Approximate values: calculated results with some random noise added.

Applied to a phosphorus-site vacancy (V(P)) in zincblende indium phosphide (No. 216), approximate HSE gives the transition level below conduction band (+3/+1) as 1.07 eV.
Next is R-3m RbSmSe2(10-14) on P3121 Te(10-10) (remark: 4f levels left out), where approximate r2SCAN+rVV10 with HSE06 band edges puts the valence offset (film less substrate) at about -0.9 eV.
Applied to a boron substitutional on silicon neighboring a boron substitutional on silicon (B(Si)–B(Si)) in β-silicon nitride (No. 176) (remark: the host may rearrange around B_Si–B_Si(0)), approximate r²SCAN gives the transition level above valence band (0/-1) as 1.3 eV.
The approximate r2SCAN+rVV10 with HSE06 band edges number for the electron barrier from the lower sheet into the upper of a WSi2N4/PtS2 heterobilayer is 1.23 eV.
The short answer is that the approximate r2SCAN+rVV10 with HSE06 band edges valence offset (film less substrate) for cubic Ge (110)/cubic GaN (110) is about 2.0 eV.
For the binding energy (positive if they attract) (between neutral defects) of Hf on In's site next to Si on In's site in bixbyite In2O3 (Ia-3), approximate HSE yields about -0.04 eV.
For a carbon substitutional on oxygen neighboring a silicon substitutional on gallium (C(O)–Si(Ga)) in β-gallium oxide, we find the approximate HSE metastable transition level below conduction band (+3/+2) to be about 1.9 eV.
This section concerns a substitutional N impurity (Ge or Si site) at the Si0.75Ge0.25-on-Si(001) interface (1.69·10¹⁴ at./cm²) (remark: another sort of site lies lower; the alloy is an ordered stand-in; a nearly equal site gives another shift), whose energy relative to the main interface site (in place of Si, in the interior of Si) in approximate HSE is about 0.17 eV.
When an aluminum substitutional on yttrium neighboring a silicon substitutional on yttrium (Al(Y)–Si(Y)) in cubic yttrium oxide (No. 206) is treated with approximate HSE, the transition level above valence band (+1/-1) is 5.1 eV.
